Estimates for ideal, clean interfaces

formula & theory & remark & result \\
\hline
I4/mmm Na4OI2(001) on Fd-3m C(111) & ML-estimated r2SCAN+rVV10 & - & ideal work of separation (W$_{sep}$) 0.38 J/m² \\
hexagonal Ta$_{2}$AlC (0001) on a rutile-type RuO$_{2}$ (110) substrate & ML-estimated r2SCAN+rVV10 & - & ideal work of separation (W$_{sep}$) 4.92 J/m² \\
I41md NbAs(103) on P63/mmc LaSeF(10-10) & ML-estimated r2SCAN+rVV10 & this method failed a lab check: work of separation & ideal work of separation (W$_{sep}$) 0.64 J/m² \\
antifluorite Rh$_{2}$P (111) on a cubic LaSb (100) substrate & ML-estimated r2SCAN+rVV10 & - & ideal work of separation (W$_{sep}$) 1.87 J/m² \\
B2 ThTe (111) on a TiO$_{2}$ (101) (P4$_{2}$/mnm) substrate & ML-estimated r2SCAN+rVV10 & this method failed a lab check: work of separation & ideal work of separation (W$_{sep}$) 2.81 J/m² \\
orthorhombic Ag$_{2}$GeS$_{3}$ (100) on a cubic PbS (100) substrate & ML-estimated r2SCAN+rVV10 & - & ideal work of separation (W$_{sep}$) 0.38 J/m² \\
hexagonal Ru (0001) on a tetragonal Mo$_{2}$B (101) substrate & ML-estimated r2SCAN+rVV10 & - & ideal work of separation (W$_{sep}$) 5.35 J/m² \\
hexagonal LaZn$_{5}$ (0001) on a rhombohedral LaAlO$_{3}$ (10$\bar{1}$1) substrate & ML-estimated r2SCAN+rVV10 & this method failed a lab check: work of separation & ideal work of separation (W$_{sep}$) 1.29 J/m² \\
Pm-3m SrMg(110) on Fddd TiSi2(010) & ML-estimated r2SCAN+rVV10 & - & ideal work of separation (W$_{sep}$) 1.81 J/m² \\
P63mc InN(11-20) on F-43m InAs(110) & ML-estimated r2SCAN+rVV10 & - & ideal work of separation (W$_{sep}$) 1.32 J/m² \\
R-3m B13C2(0001) on C2/c Ta2O5(100) & ML-estimated r2SCAN+rVV10 & this method failed a lab check: work of separation & ideal work of separation (W$_{sep}$) 2.92 J/m² \\
P-3m1 CaMg2Sb2(0001) on I4/mmm Th2N2Te(101) & ML-estimated r2SCAN+rVV10 & - & ideal work of separation (W$_{sep}$) 0.94 J/m² \\
Pb (001)–LaPO$_{4}$ (010) interface & ML-estimated r2SCAN+rVV10 & this method failed a lab check: a work of adhesion's change between two substrates & separation work 0.33 J/m² \\
cubic YIr$_{2}$ (110) on a cubic InAs (110) substrate & ML-estimated r2SCAN+rVV10 & this method failed a lab check: work of separation & ideal work of separation (W$_{sep}$) 2.4 J/m² \\
cubic ZrRh$_{3}$ (111) on a cubic ScAl$_{3}$ (111) substrate & ML-estimated r2SCAN+rVV10 & - & ideal work of separation (W$_{sep}$) 4.74 J/m² \\
cubic YMg (100) on a scheelite-type CaZnF$_{4}$ (001) substrate & ML-estimated r2SCAN+rVV10 & this method failed a lab check: work of separation & ideal work of separation (W$_{sep}$) 2.19 J/m² \\
orthorhombic V$_{6}$Si$_{5}$ (010) on a tetragonal RbAlF$_{4}$ (111) substrate & ML-estimated r2SCAN+rVV10 & this method failed a lab check: work of separation & ideal work of separation (W$_{sep}$) 0.79 J/m² \\
RuAl (110)–InTaO$_{4}$ (010) interface & ML-estimated r2SCAN+rVV10 & this method failed a lab check: a work of adhesion's change between two substrates & separation work 1.96 J/m² \\
NaCl-type TbAs (100) on a hexagonal BaAg$_{5}$ (0001) substrate & ML-estimated r2SCAN+rVV10 & - & ideal work of separation (W$_{sep}$) 1.39 J/m² \\
orthorhombic Ba$_{2}$ZnAs$_{2}$ (110) on a trigonal AgScSe$_{2}$ (10$\bar{1}$0) substrate & ML-estimated r2SCAN+rVV10 & - & ideal work of separation (W$_{sep}$) 0.75 J/m² \\
tetragonal VNi$_{3}$ (112) on a trigonal SrMg$_{2}$Bi$_{2}$ (10$\bar{1}$1) substrate & ML-estimated r2SCAN+rVV10 & this method failed a lab check: work of separation & ideal work of separation (W$_{sep}$) 1.88 J/m² \\
face-centered cubic Pt (111) on a monoclinic V$_{2}$Se$_{9}$ (110) substrate & ML-estimated r2SCAN+rVV10 & this method failed a lab check: work of separation & ideal work of separation (W$_{sep}$) 1.51 J/m² \\
Pm-3m BaMoO3(111) on P4132 Mo3Al2C(100) & ML-estimated r2SCAN+rVV10 & - & ideal work of separation (W$_{sep}$) 3.38 J/m² \\
B35 CoSn (0001) on a rhombohedral Bi$_{2}$Te$_{3}$ (0001) substrate & ML-estimated r2SCAN+rVV10 & this method failed a lab check: work of separation & ideal work of separation (W$_{sep}$) 1.1 J/m² \\